Surrogate-model predictions

## α-quartz SiO2 in P3221, Hf substituting for Si next to Zn on the Si site
ML-estimated HSE06 results
remark: shallow levels aren't counted
-1/-2 ionization level above the VBM: 3.13 eV

## zinc-blende CdTe, complex of a Be atom at an interstitial site and interstitial Na
estimated HSE06 results
remark: shallow levels aren't counted
ε(+3/+1) referenced to the valence band edge: 1.08 eV

## 4H-SiC, Be_i-Co_i complex
surrogate HSE06 results
remark: shallow levels aren't counted
thermodynamic charge transition level (+1/0) from the valence band: 2.52 eV

## anatase TiO2, Si at a site normally held by Ti paired with N occupying one O site at nearest-neighbour distance
estimated HSE06 results
remark: shallow levels aren't counted
ε(+7/+5) above the valence band maximum: 1.37 eV

## cubic Y2O3, single Ca atom replacing Y with interstitial Li as its nearest neighbour
ML-HSE06 results
remark: shallow levels aren't counted
transition level for +1/0 relative to the VBM: 0.36 eV

## monoclinic gallia, interstitial vanadium atom adjacent to In substituting for Ga
estimated HSE06 hybrid DFT results
remark: shallow levels aren't counted
donor level (+1/0) above E_v: 3.9 eV

## zinc-blende ZnTe, P_Te-Si_Zn pair
estimated HSE06 results
remark: shallow levels aren't counted
ε(+1/-1) referenced to the valence band edge: 1.58 eV

## wurtzite GaN, P on the N sublattice in the first coordination shell of the Ta_Ga substitutional defect
estimated HSE06 results
remark: shallow levels aren't counted
energy of the +2/+1 transition above the valence band top: 2.39 eV

## SiGe, ordered as zinc blende (the real alloy is random), first-neighbour pair formed by substitutional Sn on the Ge site and the V_Ge defect
ML-HSE06 results
remark: shallow levels aren't counted
position of the -1/-2 level above the VBM: 0.72 eV

## bulk hexagonal BN, nearest-neighbour pair of Sn substituting for B and La occupying one B site
ML-HSE06 results
remark: shallow levels aren't counted
+2/+1 level, VBM-referenced: 0.77 eV

## zircon, ZrSiO4, Cd on Si's site next to P on O's site
ML-estimated HSE06 results
remark: shallow levels aren't counted
transition level above valence band (-1/-2): 3.84 eV

## wurtzite AlN, B at a site normally held by Al directly beside the Mn-on-Al substitution
ML-predicted HSE06 results
remark: shallow levels aren't counted
ε(0/-1) referenced to the valence band edge: 2.35 eV